ML-DFT (r2SCAN) predicts that the (010) face of Al3Ag2PtZrHf2 (space group Amm2) has a vacuum work function of 3.99 eV.
ML-DFT (r2SCAN) gives the (011) face of CoFe (space group Imma) a vacuum work function of 4.20 eV.
ML-DFT (r2SCAN) predicts that the (201) surface of La2Pt2Hg (space group P4/mbm) has a vacuum work function of 3.07 eV.
ML-DFT (r2SCAN) predicts that the (331) face of RhRuMgGe (space group F-43m) has a vacuum work function of 4.12 eV.
ML-DFT (r2SCAN) gives the (211) face of AuV3C (space group Pm-3m) a vacuum work function of 3.85 eV.
ML-DFT (r2SCAN) gives the (331) face of AlMo2W (space group Fm-3m) a vacuum work function of 4.46 eV.
ML-DFT (r2SCAN) predicts that the (101) face of Cu3Ti2 (space group P4/nmm) has a vacuum work function of 3.74 eV.
ML-DFT-LDA gives the (100) face of MoIr2La2 (space group C2/c) a vacuum work function of 3.07 eV.